Estimates, from a fitted model

For each compound: ML-estimated bulk modulus B [GPa]; ML-estimated Debye temperature θ_D [kelvin]
NH4P4O6Cl [P6/mmm] 18, 299
SrGdO3 110, 363
Al2PdO3 200, 623
Fe0.94Ti0.06Al3 120, 542
Cs3SmMo3S12 17, 173
Li2IrSiO5 100, 458
SrZnAsF 62, 323
Zr5Al2.42Si0.58 110, 360
PbBiO3 [Pm-3m] 80, 233
Ba0.42Ni4Sb4.8Sn7.2 80, 269
Ga0.064Al0.736Co6.32W0.88 210, 452
Zr0.82Ta0.18B2 240, 835
Nb8C41 230, 800
Nd5Sn5O17 190, 501
GdMg0.9In2.1 55, 215
Dy2GdBiO6 130, 343